{"formula": "NaCrF3", "sg": "C2/m, #12", "xc": "ML-r2SCAN+U", "remark": "without LO-TO splitting", "top zone-centre optical mode [1/cm]": 512}
{"formula": "Cu2MnGaO4", "sg": "I-42m", "xc": "ML-r2SCAN+rVV10", "remark": "without LO-TO splitting", "top zone-centre optical mode [1/cm]": 652}
{"formula": "LaAl", "sg": "Cmcm, #63", "xc": "ML-r²SCAN", "remark": "without LO-TO splitting", "top zone-centre optical mode [1/cm]": 295}
{"formula": "Pr2Mo2BrClO8", "sg": "Pnma, #62", "xc": "ML-r2SCAN+U", "remark": "without LO-TO splitting", "top zone-centre optical mode [1/cm]": 984}
{"formula": "MgCd3Se4", "sg": "Amm2, #38", "xc": "ML-r2SCANh", "remark": "without LO-TO splitting", "top zone-centre optical mode [1/cm]": 286}
{"formula": "CaZnPt2O6", "sg": "Cmmm, #65", "xc": "ML-r²SCAN", "remark": "without LO-TO splitting", "top zone-centre optical mode [1/cm]": 707}
{"formula": "Ru2O3", "sg": "C2/c, #15", "xc": "ML-r²SCAN", "remark": "without LO-TO splitting", "top zone-centre optical mode [1/cm]": 662}
{"formula": "Au3In", "sg": "I4/mmm, #139", "xc": "ML-r²SCAN", "remark": "without LO-TO splitting", "top zone-centre optical mode [1/cm]": 136}
{"formula": "Ga5Ge3", "sg": "I4/mcm, #140", "xc": "ML-r²SCAN", "remark": "without LO-TO splitting", "top zone-centre optical mode [1/cm]": 226}
{"formula": "La4TaN4", "sg": "P-1, #2", "xc": "ML-r²SCAN", "remark": "without LO-TO splitting", "top zone-centre optical mode [1/cm]": 602}
{"formula": "RbLi7Si4AsP7", "sg": "Cc, #9", "xc": "ML-r2SCAN+rVV10", "remark": "without LO-TO splitting", "top zone-centre optical mode [1/cm]": 544}
{"formula": "PdPtF6", "sg": "R-3, #148", "xc": "ML-r²SCAN", "remark": "without LO-TO splitting", "top zone-centre optical mode [1/cm]": 571}
{"formula": "Zr3ZnS", "sg": "Cmcm, #63", "xc": "ML-r2SCAN+rVV10", "remark": "without LO-TO splitting", "top zone-centre optical mode [1/cm]": 339}
{"formula": "P2CoRhO6", "sg": "P-1, #2", "xc": "ML-r2SCAN+U", "remark": "without LO-TO splitting", "top zone-centre optical mode [1/cm]": 1171}
{"formula": "Rb2CaH2Cl2", "sg": "I4mm, #107", "xc": "ML-r2SCAN+rVV10", "remark": "without LO-TO splitting", "top zone-centre optical mode [1/cm]": 980}
{"formula": "VSi2O2N3", "sg": "Cmcm, #63", "xc": "ML-r²SCAN", "remark": "without LO-TO splitting", "top zone-centre optical mode [1/cm]": 1094}
{"formula": "Sb4Mo2O11", "sg": "P-1, #2", "xc": "ML-r²SCAN", "remark": "without LO-TO splitting", "top zone-centre optical mode [1/cm]": 869}
{"formula": "Mg2V5FeO11", "sg": "P2_1/m, #11", "xc": "ML-r2SCAN+U", "remark": "without LO-TO splitting", "top zone-centre optical mode [1/cm]": 682}
{"formula": "K4U3MoO12", "sg": "I4/mmm, #139", "xc": "ML-r2SCAN+U", "remark": "without LO-TO splitting", "top zone-centre optical mode [1/cm]": 772}
{"formula": "YLu3Al6Pd2O16", "sg": "R-3m, #166", "xc": "ML-r²SCAN", "remark": "without LO-TO splitting", "top zone-centre optical mode [1/cm]": 839}
{"formula": "CaZrO3", "sg": "Pnma, #62", "xc": "ML-r²SCAN", "remark": "without LO-TO splitting", "top zone-centre optical mode [1/cm]": 778}
{"formula": "YSc2O5", "sg": "Pbam, #55", "xc": "ML-r2SCAN+U", "remark": "without LO-TO splitting", "top zone-centre optical mode [1/cm]": 750}
{"formula": "CaNd2MgGeB2O12", "sg": "R-3, #148", "xc": "ML-r²SCAN", "remark": "without LO-TO splitting", "top zone-centre optical mode [1/cm]": 1205}
{"formula": "AgCSO3F3", "sg": "P2_1/c, #14", "xc": "ML-r2SCAN+rVV10", "remark": "without LO-TO splitting", "top zone-centre optical mode [1/cm]": 1349}